Approximate values: calculated results with some random noise added.

The approximate r2SCAN meta-GGA prediction for the E_b for F_{O}¹⁺ + Y_{Hf}¹⁻ -> (F_{O}–Y_{Hf})⁰ (energy cost of separating the pair) of the fluorine-yttrium pair (F_{O}–Y_{Hf}) in ordered Hf0.5Zr0.5O2 (Pc, #7, atomically ordered alloy) is about 0.18 eV.
Question: For the fluorine-vacancy pair (F_{O}–V_{Hf}) in baddeleyite-type hafnium dioxide (remark: the host may rearrange around F_O–v_Hf(0); the host may rearrange around v_Hf(-1)), what is the E_b for F_{O}¹⁺ + V_{Hf}¹⁻ -> (F_{O}–V_{Hf})⁰ (energy cost of separating the pair) in approximate r2SCAN meta-GGA? Answer: about 1.0 eV.
Result for Ti on Al's site next to interstitial H in alpha-Al2O3 (R-3c), approximate HSE06 hybrid DFT level, E_b for E_F at the VBM (energy cost of separating the pair): -0.64 eV.
For the calcium-vacancy pair (Ca_{Y}–V_{Y}) in cubic yttrium(III) oxide (Ia-3, #206) (remark: Ca_Y–v_Y(-4) may not be converged), the approximate r2SCAN meta-GGA E_b for Ca_{Y}¹⁻ + V_{Y}³⁻ -> (Ca_{Y}–V_{Y})⁴⁻ (energy cost of separating the pair) is -1.4 eV.
For a system consisting of the aluminum-zirconium pair (Al_{Y}–Zr_{Y}) in cubic yttrium(III) oxide, the approximate HSE06 hybrid DFT E_b for E_F at midgap (energy cost of separating the pair) is about 0.4 eV.
With the approximate HSE06 hybrid DFT functional, the E_b for E_F at midgap (energy cost of separating the pair) for the germanium-vacancy pair (Ge_{Y}–V_{O}) in cubic yttrium(III) oxide (Ia-3, #206) works out to 0.60 eV.
The predicted E_b for C_{O}⁴⁺ + N_{O}⁰ -> (C_{O}–N_{O})⁴⁺ (energy cost of separating the pair) for the carbon-nitrogen pair (C_{O}–N_{O}) in beta-gallia (remark: C_O–N_O(+4) may not be converged; the host may rearrange around C_O–N_O(+4)), using approximate PBE0, is about 0.91 eV.
What does approximate HSE06 hybrid DFT give for the E_b for E_F at the CBM (energy cost of separating the pair) of the silicon-vacancy pair (Si_{Al}–V_{O}) in alpha-aluminium oxide (remark: Si_Al–v_O(-3) can rearrange into a lower defect; Si_Al–v_O can rearrange into a lower defect; some electrons of Si_Al(-3) may be the host's own)? 3.0 eV.
Evaluating the E_b for S_{O}²⁺ + H_{i}¹⁺ -> (S_{O}–H_{i})³⁺ (energy cost of separating the pair) for S on O's site next to interstitial H in β-Ga2O3 (C2/m) with approximate PBE0 gives about -0.8 eV.
We report the approximate HSE06 hybrid DFT E_b for Re_{W}¹⁺ + V_{Se}⁰ -> (Re_{W}–V_{Se})¹⁺ (energy cost of separating the pair) for Re on W's site next to a vacancy of Se in 2H-WSe2 (P63/mmc) (remark: the donor level of Re_W is probably too deep) as about -0.1 eV.
